Estimated by a model fitted to DFT

Formula & Functional & Remark & Work of separation [J m-2] \\
\hline
Pm-3m YB6(110) on Pbam Pb3O4(100) & ML-estimated r²SCAN+rVV10 & this method failed a lab check: work of separation & 2.6 \\
antiperovskite Ti3AlN(110) deposited on tetragonal BaTiO3(100) & ML-estimated r²SCAN+rVV10 & this method failed a lab check: work of separation & 3.6 \\
trigonal SiTe2(01-11) deposited on cubic CoSi2(111) & ML-estimated r²SCAN+rVV10 & - & 1.2 \\
Pt3Sn(111) coating on B-ended TiB2(0001) (aluminium diboride type) & ML-estimated r²SCAN+rVV10 & this method has passed no lab check, and failed one on pairs that react & 3.4 \\
tetragonal WSi2(001) deposited on orthorhombic Y4C5(110) & ML-estimated r²SCAN+rVV10 & - & 2.6 \\
P6/mmm YSi2(10-10) on Cmc21 BaZnF4(010) & ML-estimated r²SCAN+rVV10 & this method failed a lab check: work of separation & 0.4 \\
Pm-3m MgPd(111) on P6/mmm TiB2(10-11) & ML-estimated r²SCAN+rVV10 & - & 2.8 \\
I4/mcm Ta2Si(101) on I-42d CuBSe2(101) & ML-estimated r²SCAN+rVV10 & this method failed a lab check: work of separation & 2.4 \\
rhombohedral CuRhO2(01-12) deposited on P-AuBr(001) & ML-estimated r²SCAN+rVV10 & - & 0.5 \\
α-Ti2Se(100) deposited on monoclinic HfZrO4(001) [ferroelectric hafnia (100)] & ML-estimated r²SCAN+rVV10 & this method failed a lab check: work of separation & 2.4 \\
La(001) on TiSi-ended Ti5Si3(10−11) (Mn5Si3 structure) & ML-estimated r²SCAN+rVV10 & this method has passed no lab check, and failed one on pairs that react & 2.6 \\
Chevrel-phase Mo3Te4(01-12) deposited on fcc Ni(100) & ML-estimated r²SCAN+rVV10 & - & 1.4 \\
tetragonal Zr3Te(100) deposited on orthorhombic ZnSb(100) & ML-estimated r²SCAN+rVV10 & this method failed a lab check: work of separation & 2.1 \\
Pnma SrSnO3(010) on Pnma La2TiO5(001) & ML-estimated r²SCAN+rVV10 & - & 1.5 \\
Cmc21 HfGeTe4(010) on Cmc21 ZrGeTe4(010) & ML-estimated r²SCAN+rVV10 & - & 0.3 \\
orthorhombic Bi2SiO5(100) deposited on tetragonal MgAs4(101) & ML-estimated r²SCAN+rVV10 & - & 1.1 \\
Pm-3m BaNbO3(100) on Pm-3m Pd3Sn(111) & ML-estimated r²SCAN+rVV10 & - & 1.6 \\
L10 MnPt(110) deposited on tetragonal GeO2(110) & ML-estimated r²SCAN+rVV10 & this method failed a lab check: work of separation & 1.3 \\
tetragonal InGaAs2(100) [zincblende (110)] deposited on SnSe(010) [Cmcm] & ML-estimated r²SCAN+rVV10 & - & 0.4 \\
CuAu(101) on Ta2O5(111) (B-type pentoxide structure) & ML-estimated r²SCAN+rVV10 & this method failed a lab check: a work of adhesion's change between two substrates & 0.7 \\
orthorhombic Cu3Ge(001) deposited on trigonal HfSe2(0001) & ML-estimated r²SCAN+rVV10 & this method failed a lab check: work of separation & 0.6 \\
tetragonal Ta2Ni(211) deposited on β′-TaRu(101) & ML-estimated r²SCAN+rVV10 & - & 5 \\
tetragonal Sn(110) deposited on bcc Ta(111) & ML-estimated r²SCAN+rVV10 & - & 3.4 \\
spinel ZnRh2O4(111) deposited on hexagonal Ba4Ta2O9(0001) & ML-estimated r²SCAN+rVV10 & - & 1.7 \\